Within ML-r2SCAN+rVV10, the (0001) face of K2Ge2O3 in R-3m, No. 166 is found to have a valence band maximum below the vacuum level of 2.67 eV.